Surrogate-model predictions for materials that may not exist (not calculations)

| Crystal | Symmetry | Functional | Spacing of the two lowest CBs [eV] |
|---|---|---|---|
| monoclinic BiInS3 | P2_1/m | ML-r2SCAN+rVV10 | 0.36 |